Predictions of a model fitted to DFT for materials that may not exist:

Compound; Theory; Interface energy [J/m²]
TiSi2 on c-BN(110); ML-DFT-r2SCAN; 3.24
InGaP2(110)–ScAl3 interface; ML-DFT-r2SCAN; 0.37
ZnO(000-1)–Tm interface; ML-DFT-r2SCAN; -7.10
LaS on α-Ga2O3(11-20); ML-DFT-r2SCAN; -2.83
Ga2AsSb(001)–CaAg interface; ML-DFT-r2SCAN; -1.13
ErBi on GaN(10-10); ML-DFT-r2SCAN; 0.26
ZnSe(001)–Au3Zn interface; ML-DFT-r2SCAN; 0.66
LaRh3 on AlP(110); ML-DFT-r2SCAN; -0.30
N-terminated diamond(100)–Sc3Si5 interface; ML-DFT-r2SCAN; 1.76
Nb3Sn on diamond(111); ML-DFT-r2SCAN; 3.08
AlGaSb2(001)–TiB interface; ML-DFT-r2SCAN; 1.40
ZnS(110)–Yb3Ge5 interface; ML-DFT-r2SCAN; -0.47
NiAs on 6H-SiC(000-1); ML-DFT-r2SCAN; 1.49
Fe3Si on Si(111), with segregated As; ML-DFT-r2SCAN; 1.50
InGaP2(001)–PdH interface; ML-DFT-r2SCAN; -0.12
InGaP2(001)–ErGa3 interface; ML-DFT-r2SCAN; 0.00
CdSe(0001)–NbRh3 interface; ML-DFT-r2SCAN; 1.01
Ca on BeTe(110); ML-DFT-r2SCAN; -3.03
CdTe(110)–ScB2 interface; ML-DFT-r2SCAN; 1.09
AlGaN2(10-10)–TiB interface; ML-DFT-r2SCAN; 0.74
AlGaAs2(001)–ErZn12 interface; ML-DFT-r2SCAN; 0.60
Sc3In on AlP(001); ML-DFT-r2SCAN; -0.74
ZnTe(110)–ScCo interface; ML-DFT-r2SCAN; 0.14
AlGaSb2(110)–NbPtSi interface; ML-DFT-r2SCAN; 0.91